- orthorhombic calcium titanate (100)/trigonal silica (101̄1) heterostructure, lattice match 3: ML-r2SCAN+rVV10 with HSE06 band edges valence-band offset (CaTiO₃ minus SiO₂) 1.25 eV
- tetragonal barium hydride iodide (001)/trigonal silica (011̄1) heterostructure: ML-r2SCAN+rVV10 with HSE06 band edges valence-band offset (BaHI minus SiO₂) 3.36 eV
- monoclinic gallium(III) selenide (010)/cubic barium stannate (100) heterostructure: ML-r2SCAN+rVV10 with HSE06 band edges valence-band offset (Ga₂Se₃ minus BaSnO₃) 1.88 eV
- hexagonal boron nitride (0001)/rhombohedral boron subarsenide (0001) heterostructure, lattice match 2: ML-r2SCAN+rVV10 with HSE06 band edges valence-band offset (BN minus B₆As) 0.42 eV
- monoclinic strontium metaniobate (101)/cubic barium stannate (110) heterostructure: ML-r2SCAN+rVV10 with HSE06 band edges valence-band offset (SrNb₂O₆ minus BaSnO₃) -0.29 eV
- rock-salt terbium nitride (100)/tetragonal yttrium phosphate (100) heterostructure: ML-r2SCAN+rVV10 with HSE06 band edges (remark: 4f levels left out) valence-band offset (TbN minus YPO₄) 4.21 eV
- monoclinic Zn₃Mo₂O₉ (001)/hafnium oxide (010) [Pbca] heterostructure: ML-r2SCAN+rVV10 with HSE06 band edges valence-band offset (Zn₃Mo₂O₉ minus HfO₂) 0.62 eV
- trirutile magnesium antimonate (100)/orthorhombic ScAlN₂ (100) [wurtzite (11-20)] heterostructure, lattice match 2: ML-r2SCAN+rVV10 with HSE06 band edges valence-band offset (MgSb₂O₆ minus ScAlN₂) -1.73 eV
- antiperovskite Sr₃BiN (100)/tetragonal barium titanate (100) heterostructure: ML-r2SCAN+rVV10 with HSE06 band edges valence-band offset (Sr₃BiN minus BaTiO₃) 3.06 eV
- rhombohedral barium hexafluorogermanate (112̄0)/trigonal silica (011̄1) heterostructure: ML-r2SCAN+rVV10 with HSE06 band edges valence-band offset (BaGeF₆ minus SiO₂) -1.62 eV
- tetragonal barium molybdate (101)/cubic silver bromide (111) heterostructure: ML-r2SCAN+rVV10 with HSE06 band edges valence-band offset (BaMoO₄ minus AgBr) -2.00 eV
- P-4m2 Ga2AsP(001) [zincblende (100)] on I4/mmm Ba2SnO4(001): ML-r2SCAN+rVV10 with HSE06 band edges valence-band offset (Ga₂AsP minus Ba₂SnO₄) 2.97 eV
- Fm-3m BaF2(111) on Fm-3m CaS(100): ML-r2SCAN+rVV10 with HSE06 band edges valence-band offset (BaF₂ minus CaS) -4.54 eV
- trigonal calcium magnesium nitride (0001)/tetragonal tin dioxide (101) heterostructure, lattice match 3: ML-r2SCAN+rVV10 with HSE06 band edges valence-band offset (CaMg₂N₂ minus SnO₂) 2.33 eV
- layered antiperovskite Na₄OI₂ (001)/orthorhombic lanthanum indate (110) heterostructure: ML-r2SCAN+rVV10 with HSE06 band edges valence-band offset (Na₄OI₂ minus LaInO₃) 1.21 eV
- cubic xenon (100)/tetragonal KAgO (211) heterostructure: ML-r2SCAN+rVV10 with HSE06 band edges valence-band offset (Xe minus KAgO) -4.02 eV